{"compound": "As₄Sn₃", "space_group": "P-43m, no. 215", "method": "ML-r²SCAN", "estimated least direct gap slope with log volume [eV]": -0.08}
{"compound": "SrGe4WN5", "space_group": "P63/mmc", "method": "ML-r²SCAN", "reflectance (633 nm) [%]": 26.9}